Surrogate-model predictions

[ML-estimated r²SCAN+rVV10] R-3m HgIn(01-12) on P-6m2 WC(10-10): W_sep = 1.7 J/m^2
[ML-estimated r²SCAN+rVV10] interface between CuPd(110) and Pd2Si(11−21) (remark: this method has passed no lab check, and failed one on pairs that react): W_sep = 3.2 J/m^2
[ML-estimated r²SCAN+rVV10] CaCO3(10-14) on top of ZnO(10-10): W_sep = 1.3 J/m^2
[ML-estimated r²SCAN+rVV10] Pm-3n Mo3Si(111) on Fm-3m K2PdCl6(111) (remark: this method failed a lab check: work of separation): W_sep = 2.2 J/m^2
[ML-estimated r²SCAN+rVV10] ScPt3(100) on top of BaHfN2(001) (remark: this method failed a lab check: work of separation): W_sep = 2.1 J/m^2
[ML-estimated r²SCAN+rVV10] Mo2GaC(0001) on top of RuTe2(111) (remark: this method failed a lab check: work of separation): W_sep = 3 J/m^2
[ML-estimated r²SCAN+rVV10] interface between Ga(010) and Sr-ended SrHfO3(101) (remark: this method failed a lab check: a work of adhesion's change between two substrates): W_sep = 0.9 J/m^2
[ML-estimated r²SCAN+rVV10] ZrGe(001) on top of AgCuS(001) (remark: this method failed a lab check: work of separation): W_sep = 2 J/m^2
[ML-estimated r²SCAN+rVV10] rhombohedral GeTe(11-20) on top of Ca2Sn(001): W_sep = 1.2 J/m^2
[ML-estimated r²SCAN+rVV10] I41md NbAs(001) on P63/mmc Ti(0001): W_sep = 4.6 J/m^2
[ML-estimated r²SCAN+rVV10] ZrNi3(10-11) on top of CaCN2(11-20) (remark: this method failed a lab check: work of separation): W_sep = 1.3 J/m^2
[ML-estimated r²SCAN+rVV10] TaTe2(20-1) on top of Ag(110): W_sep = 1 J/m^2